Machine-learning estimates, not calculations

- P63/mmc Mo2GaC(0001) on Fm-3m TaC(100): estimated r2SCAN+rVV10 work of interfacial separation 3.81 J m-2
- tetragonal MgF2(100) grown on tetragonal CdZnTe2(100) [zincblende (110)]: estimated r2SCAN+rVV10 work of interfacial separation 0.23 J m-2
- monoclinic MoO2(010) grown on hexagonal BeO(0001)B: estimated r2SCAN+rVV10 (remark: this method failed a lab check: work of separation) work of interfacial separation 1.34 J m-2
- fcc Rh(100) grown on orthorhombic Sb2S3(101): estimated r2SCAN+rVV10 (remark: this method failed a lab check: work of separation) work of interfacial separation 2.85 J m-2
- hexagonal Cd(10-10) grown on rhombohedral Ba3Nb2O8(01-12): estimated r2SCAN+rVV10 (remark: this method failed a lab check: work of separation) work of interfacial separation 0.49 J m-2
- fcc Au(111) grown on trigonal Ti3O(10-11): estimated r2SCAN+rVV10 work of interfacial separation 4.17 J m-2
- fcc Pt(111) grown on tetragonal Hf2Ge(112): estimated r2SCAN+rVV10 work of interfacial separation 5.92 J m-2
- cubic RbAu(110) grown on orthorhombic Sr3GeO(100): estimated r2SCAN+rVV10 work of interfacial separation 0.73 J m-2
- Fm-3m Ir(111) on Fddd TiSi2(010): estimated r2SCAN+rVV10 work of interfacial separation 5.19 J m-2
- Pd(111) on top of NbSi2(0001): estimated r2SCAN+rVV10 (remark: this method has passed no lab check, and failed one on pairs that react) work of separation (WoS) 4.34 J m-2
- Cmcm NiB(111) on Pm-3m SrHg(110): estimated r2SCAN+rVV10 work of interfacial separation 2.13 J m-2
- orthorhombic Y4C5(110) grown on orthorhombic Mo2C(010): estimated r2SCAN+rVV10 work of interfacial separation 3.41 J m-2